# Learned estimates of DFT results for known or invented materials

compound & symmetry & case & method & remark & result \\
\hline
BiSr3O5 & Cc, #9 & migration of the O vacancy, ion charge: -2, path: the easiest & ML-r2SCAN on a learned potential's paths & - & migration barrier 0.77 eV \\
Ti2ZrSi4 & I4/mmm, #139 & - & ML-r2SCAN, quasi-harmonic to first order & - & mean linear thermal expansion at 300 K by r2SCAN 8.7 10⁻⁶/K \\
YCsO2 & R-3m, #166 & Y_Cs + Cs_Y antisite pair, charge: 0 & ML-r2SCAN & - & energy to exchange two nearby atoms 4.27 eV \\
a-SiO2/a-HfO2 heterostructure with a ternary oxide interlayer of 75 cation% Rb and 25 cation% Be & - & - & ML-r2SCAN & a learned potential made the glass; this method failed a lab check; the HfO2 is largely crystalline & threshold shift -1.804 V \\